Machine-learning estimates for materials that may not exist (not first-principles results)

With ML-GW (G0W0 from r²SCAN), we obtain for CuNiGe2O6 (space group P-1, No. 2) a predicted electronic band gap of 2.82 eV.
With ML-HSE06, we obtain for Y2CTe (space group R3m, No. 160) a predicted electronic band gap of 0.12 eV.
With an ML model of a learned potential, we obtain for amorphous 67.4SiO2–29TiO2–3.6Ta2O5 (mol%) a mass density (ρ) of 2.88 g/cc.
With ML-r2SCAN, we obtain for a-Al0.5Si0.45Zr0.05O1.045N0.47 (remark: a learned potential made the glass) a static dielectric constant of 8.3.